Output of a DFT surrogate for possibly hypothetical materials

Q: What does ML-RPBE give for the (113) surface of Ti2IrP3 (space group Amm2)?
A: The RPBE adsorption energy of S is -1.38 eV.

Q: What does ML-HSE06 with spin-orbit coupling where it matters, averaged at 300 K, over all directions give for Ga3AlSb4 (space group No. 121)?
A: The average hole effective mass (HSE06) is 0.289 m₀.

Task: estimate the ML-DFT (r2SCAN) result for GdPt (space group No. 221).
Answer: bulk modulus K 112 GPa

Task: estimate the ML-DFT (r2SCAN) result for the (100) surface plane of K2HgSnSe4 (space group No. 121).
Answer: ionisation energy 5.98 eV

Q: What does ML-DFT (r2SCAN) give for amorphous Fe57Mo16Si15P12 alloy (remark: a learned potential made the glass)?
A: The energy of formation is -0.09 eV/atom.

Q: What does ML-DFT (PBEsol) give for V6MnSi (space group No. 200)?
A: The room-temperature resistivity is 58 uOhm cm.

Q: What does ML-DFT (r2SCAN) give for GdPdBi2 (space group No. 129)?
A: The Drude plasma frequency is 4.17 eV.

Task: estimate the ML-r2SCAN+rVV10 with HSE06 band edges result for fluorite-type SrF2(111) covered by Co(0001).
Answer: φ_Bn 3.45 eV

Task: estimate the ML-r2SCAN+rVV10 with HSE06 band edges result for F-43m InAs(100) on Fm-3m NaI(100), fit 3.
Answer: VBO (film − the substrate) 1.94 eV

Q: What does ML-DFT (r2SCAN) give for Pb in the Ag matrix (T = 500 K)?
A: The ΔG_seg at grain boundaries is -0.32 eV.

Q: What does ML-DFT (r2SCAN) give for a-SiO2/a-HfO2 (oxide layer: 75% Ce + 25% La) (remark: a learned potential made the glass; this method failed a lab check; the HfO2 is largely crystalline)?
A: The ΔV_th is -0.509 V.

Q: What does ML-hybrid DFT (HSE06) give for Nb4S3 (space group No. 166)?
A: The predicted E_gap is 0.00 eV.

Q: What does ML-DFT (r2SCAN) give for Sc6AuC4 (space group No. 63)?
A: The predicted E_gap is 0.00 eV.

Q: What does ML-DFT (r2SCAN) give for amorphous SiO2-doped MgO (14 mol% SiO2) (remark: a learned potential made the glass)?
A: The DC dielectric constant is 9.3.

Q: What does ML-DFT (r2SCAN) give for Nb2CoAu (space group No. 123)?
A: The enthalpy of formation is -0.07 eV/atom.

Q: What does ML-DFT (r2SCAN) give for YIr deposited on InGaP2(110)?
A: The interfacial energy is -0.47 J/m^2.